Surrogate-model predictions

## ZrO2 (P42/nmc), N migration by the vacancy mechanism, tetragonal, on O's site, paired with a vacancy of O, charge -1
ML-predicted r2SCAN results
migration barrier: 2.38 eV